A machine-learned model estimated all of the following values to approximate the stated functional; they are not calculations or measurements. Some random noise has been added.

At the ML-HSE06 level, the defect-pair binding energy (all species neutral, positive for attraction) for the nearest-neighbour pair of an extra Zn atom between lattice sites and an interstitial Ti atom in Si (Fd-3m) is 1.0 eV.
We consider an extra Hf atom between lattice sites held at the vacancy-centred Bi2V cluster in Ge (remark: all defects neutral), for which the ML-HSE06 stepwise interstitial binding energy is 2.1 eV.
The entry for H at an interstitial site directly beside the S interstitial in germanium records the ML-HSE06 neutral-pair binding energy as 0.50 eV.
In the ML-HSE06 description of silicon containing Na at an interstitial site attached to a single Sb3V defect, the interstitial binding energy (relative to the existing neutral cluster and a distant neutral interstitial, positive if bound) is 1.89 eV.
The table lists the ML-HSE06 interstitial trapping energy (energy before capture minus energy after, neutral charge states throughout) for one N atom in an interstitial position held at the dopant-decorated vacancy Be3V in silicon as 3.7 eV.
For the Mn-on-Si substitution as a nearest neighbour of the W-on-Si substitution in SiGe, ordered as zinc blende (the real alloy is random), we find the ML-HSE06 defect binding energy (pair and separate parts all uncharged, positive means bound) to be 0.7 eV.
Result for Co at a site normally held by Si paired with the Nb interstitial at nearest-neighbour distance in silicon (remark: all defects neutral), ML-HSE06 level, defect-pair binding energy: 2.4 eV.
For the S-on-Si substitution as a nearest neighbour of an extra Zn atom between lattice sites in Si, the binding energy (separated minus paired, all defects neutral) expected from ML-HSE06 is 1.61 eV.
For a pair of adjacent defects in silicon comprising O occupying one Si site and interstitial Ag (remark: all defects neutral), ML-HSE06 gives the pairwise binding energy as 2.0 eV.
The predicted binding energy for the nearest-neighbour configuration of an extra Nb atom between lattice sites and the Cr-on-Si substitution in SiGe (F-43m) (remark: all defects neutral), using ML-HSE06, is about 2.51 eV.
Note that the ML-HSE06 incremental interstitial binding energy for Co at an interstitial site bound to a cluster of three Sn substituted next to a vacancy in Si (Fd-3m) (remark: all defects neutral) is 2.30 eV.
Method: ML-HSE06; property: defect binding energy (pair and separate parts all uncharged, positive means bound); structure: the 1NN complex of the Ni_i defect with a single Fe atom replacing Ge in SiGe, ordered as zinc blende (the real alloy is random); value: 1.73 eV.
Estimated neutral-state binding energy for the nearest-neighbour configuration of an interstitial Ru atom and Nb at an interstitial site in SiGe, ordered as zinc blende (the real alloy is random) (ML-HSE06): 0.58 eV.
[ML-HSE06] The pairwise binding energy for Ge (Fd-3m) with Zn on the Ge sublattice sitting right next to a substitutional Mo atom (remark: all defects neutral) is -0.06 eV.
